Estimates, from a fitted model

For each compound: ML-estimated formation enthalpy [eV/atom]; ML-estimated thermal conductivity κ [W/(m K)]; ML-estimated bulk modulus [gigapascals]; ML-estimated shear modulus [gigapascals]; ML-estimated Young's modulus [GPa]
Na<sub>4</sub>PF<sub>9</sub> is -3.07 1.43 35.4 15.7 38.8
zirconium antimonide Zr<sub>7</sub>Sb<sub>4</sub> is -0.85 4.21 105 48.2 129
Sc0.01Zr0.99B2 [P6/mmm] is -1.08 122 239 236 520
NbZr<sub>3</sub> intermetallic is -0.06 13.6 98 22.8 61
Nb3F is -0.97 21.2 183 72 200
FeIr<sub>4</sub> intermetallic is -0.04 40.1 304 177 449
Ag<sub>7</sub>SbSe<sub>6</sub> is -0.17 0.229 43.0 11.7 31.4
iron gallium oxide Fe<sub>0.18</sub>Ga<sub>2.82</sub>O<sub>4</sub> is -2.18 6.6 194 76 205